In place of calculations or measurements, all entries below give a machine-learned model's estimate of what the named method would yield. Some random noise has been added.

The surrogate HSE06 neutral-pair binding energy (positive when the pair is more stable than its separate neutral parts) for Si on the O sublattice with As at a site normally held by O as its nearest neighbour in Ga2O3 (C2/m) is -0.72 eV.
When O at an interstitial site next to a single Al atom replacing Zn in ZnSe is treated with surrogate HSE06, the association energy (energy released on pairing, with all species neutral) is about 2.91 eV.
Turning to an extra vanadium atom between lattice sites as a nearest neighbour of an extra Pd atom between lattice sites in HfO2 (Pca21), the surrogate HSE06 pair dissociation energy (energy needed to split the neutral pair into isolated neutral defects) amounts to 1.2 eV.
The surrogate HSE06 number for the pair dissociation energy (energy needed to split the neutral pair into isolated neutral defects) of interstitial Sc taken up by the V_B defect in BN (P63/mmc) is 9.8 eV.
Next is Bi on the O sublattice and interstitial Au on neighbouring sites in GeO2 (P3121), where surrogate HSE06 puts the neutral-state binding energy at 0.7 eV.
According to surrogate HSE06, the neutral-pair binding energy (positive when the pair is more stable than its separate neutral parts) for Ru at a site normally held by Al as a nearest neighbour of Be substituting for Al in α-Al2O3 equals about 0.97 eV.
The surrogate HSE06 data give the binding energy (neutral pair relative to its separate neutral parts, positive if bound) for the Ga-on-W substitution and an extra Ti atom between lattice sites on neighbouring sites in bulk 2H-WSe2 as 2.5 eV.
The surrogate HSE06 number for the binding energy (energy released when two neutral defects form a neutral pair) of a single Zr atom replacing Ga in the first coordination shell of Br at a site normally held by As in GaAs (F-43m) is 0.48 eV.
What does surrogate HSE06 give for the binding energy (energy released when two neutral defects form a neutral pair) of Li at a site normally held by Zn paired with F substituting for Te at nearest-neighbour distance in zinc-blende ZnTe? 2.36 eV.
Method: surrogate HSE06; property: defect-defect binding energy; structure: zinc-blende InP containing the Ni_i defect and Co at a site normally held by In as nearest neighbours (remark: all defects neutral); value: 1.53 eV.
The short answer is that the surrogate HSE06 neutral complex binding energy for BN (F-43m) containing As occupying one N site and the Mn-on-B substitution as nearest neighbours is 0.91 eV.
Based on surrogate HSE06, the neutral-state binding energy for substitutional C on the Sn site and the Ta interstitial on neighbouring sites in SnO2 (P42/mnm) is estimated at 4.3 eV.
The surrogate HSE06 defect-pair binding energy (all species neutral, positive for attraction) for one Bi atom in place of a host O atom directly beside an extra S atom between lattice sites in bixbyite Sc2O3 is 2.6 eV.
